Surrogate-model predictions

Task: estimate the ML-predicted hybrid DFT (HSE06) result for Ga on As's site next to Hf on Ga's site in zinc-blende GaAs [F-43m] (remark: shallow levels aren't counted).
Answer: trap level Et − Ev (0/−1) 0.42 eV

Q: What does ML-predicted hybrid DFT (HSE06) give for F incorporated on the O sublattice adjacent to La incorporated on the Sn sublattice in tetragonal rutile SnO2 (remark: shallow levels aren't counted)?
A: The trap level Et − Ev (+1/0) is 0.47 eV.

Task: estimate the ML-estimated hybrid DFT (HSE06) result for a substitutional Pd atom adjacent to the Cl interstitial in diamond cubic Si [Fd-3m].
Answer: pair binding energy for Pd_Si′ + Cl_i^• → (Pd_Si-Cl_i)^× (energy released on pairing) 1.25 eV

Q: What does ML-estimated hybrid DFT (HSE06) give for C incorporated on the O sublattice adjacent to N incorporated on the O sublattice in zircon-type HfSiO4 (remark: shallow levels aren't counted)?
A: The trap level Et − Ev (+2/+1) is 3.12 eV.

Task: estimate the ML-estimated hybrid DFT (HSE06) result for C on O's site next to Mo on Ga's site in β-Ga2O3 [C2/m] (remark: shallow levels aren't counted).
Answer: trap level Et − Ev (+2/+1) 2.09 eV

Q: What does estimated hybrid DFT (HSE06) give for the Cr interstitial adjacent to the H interstitial in alpha-Al2O3 [R-3c] (remark: shallow levels aren't counted)?
A: The trap depth Ec − Et (+3/+2) is 5 eV.

Task: estimate the ML-predicted hybrid DFT (HSE06) result for Si on Hf's site next to interstitial Li in monoclinic HfO2 [P21/c] (remark: shallow levels aren't counted).
Answer: trap depth Ec − Et (0/−1) 1.06 eV

Q: What does surrogate hybrid DFT (HSE06) give for Zn incorporated on the Al sublattice adjacent to a N interstitial in wurtzite AlN [P63mc]?
A: The pair binding energy for Fermi level at the conduction band minimum (energy released on pairing) is -1.28 eV.

Q: What does estimated hybrid DFT (HSE06) give for Cl incorporated on the O sublattice adjacent to the Cu interstitial in monoclinic ZrO2 [P21/c]?
A: The pair binding energy for Cl_O^× + Cu_i′ → (Cl_O-Cu_i)′ (energy released on pairing) is 0.69 eV.

Task: estimate the ML-predicted DFT (r2SCAN) result for Te-vacancy-assisted migration of Te-site I in zinc blende CdTe (q = +1).
Answer: migration barrier 1.65 eV

Task: estimate the ML-DFT (r2SCAN) result for Zr migration by the interstitial mechanism in SiC [P63mc] (4H, charge +2).
Answer: migration barrier 2.52 eV

Task: estimate the estimated DFT (r2SCAN) result for B_i migration in cuprite Cu2O (q = +1).
Answer: migration barrier 0.97 eV